However they are worded, all statements below give machine-learned estimates of the named method's results, not calculations or measurements. Some random noise has been added.

For a system consisting of the Ni(001)/Ta-ended TaN(0001) (ε-TaN structure) junction incorporating F impurities at 5.4e14 cm⁻² (remark: not checked against measurements), the surrogate r2SCAN impurity-modified work of separation is about 2.31 J/m².
For the dopant segregation energy (best interface site relative to the semiconductor interior, negative if the interface is preferred) of a single Sb atom replacing Si at the interface of Ni2B (relaxed from COD 1511265) on Si(001) (remark: an idealized interface), surrogate r2SCAN yields -0.69 eV.
Using surrogate HSE06, we find that the pair binding strength (energy by which the neutral pair lies below its separate neutral constituents) for a single Ta interstitial as a nearest neighbour of one Hf atom in an interstitial position in ZnSe (F-43m) is 1.8 eV.
Note on interstitial Sc and an extra Mo atom between lattice sites in adjacent positions in the Al2O3 (C2/m) lattice: pair dissociation energy (energy needed to split the neutral pair into isolated neutral defects) with surrogate HSE06 is 1.2 eV.
The entry for an overlayer of Ir(111) on Nb2O5(110) (B-type pentoxide structure) with F at an areal density of 6.8 nm^-2 at the buried interface (remark: not checked against measurements) records the surrogate r2SCAN work of separation (relaxed separated slabs minus the joined interface, per unit area, with the impurity on its preferred side) as about 0.9 J/m2.
For reference, the surrogate r2SCAN separation energy per unit area (after relaxation, impurity kept on the side that minimizes the energy) for the NiAl(110)/WSi-ended W5Si3(110) (W5Si3 structure) stack with 0.42 ML of Cl between the layers (remark: not checked against measurements) is 0.24 J/m2.
Applied to the nearest-neighbour configuration of the Cl interstitial and Pt at an interstitial site in WSe2 (P63/mmc) (remark: all defects neutral), surrogate HSE06 gives the defect-defect binding energy as 0.98 eV.
Applied to a pair of adjacent defects in ZnTe (F-43m) comprising a vacancy on the Zn sublattice and interstitial Nb, surrogate HSE06 gives the binding energy (energy released when two neutral defects form a neutral pair) as 3.8 eV.
With the surrogate HSE06 functional, the binding energy (separated minus paired, all defects neutral) for interstitial W immediately neighbouring the Sc_Ga substitutional defect in In0.5Ga0.5As, with In and Ga in alternate (001) planes (the real alloy is mostly random) works out to about 0.9 eV.
We report the surrogate r2SCAN segregation energy per atom (most stable interface position minus a position inside the semiconductor) for a single Na interstitial at the interface between In and Si(111) (remark: an idealized interface) as about -1.76 eV.
For the segregation energy per dopant atom for the F_i defect at the interface between amorphous In0.9P0.1O1.6 and Si(001) (remark: an idealized interface; a learned potential made the glass), the surrogate r2SCAN value is -2.41 eV.
The surrogate r2SCAN result for the relaxed work of separation of NiAl(110) on FeB-type TiB(210) with Al at 0.36 monolayer coverage trapped beneath the film (remark: not checked against measurements) is about 2.5 J/m2.
This section concerns one Li atom in place of a host Si atom directly beside the Pd_Zr substitutional defect in ZrSiO4 (I41/amd) (remark: all defects neutral), whose pair binding energy in surrogate HSE06 is 2.00 eV.
In the surrogate r2SCAN description of Se occupying one Si site at the junction of CaAl2 (relaxed from COD 1010450) and Si(111) (remark: an idealized interface), the interfacial segregation energy is -2.18 eV.
As for the Br-on-Ge substitution in the first coordination shell of interstitial Pt in SiGe, ordered as zinc blende (the real alloy is random), the defect binding energy (pair and separate parts all uncharged, positive means bound) with surrogate HSE06 comes out at 2.24 eV.
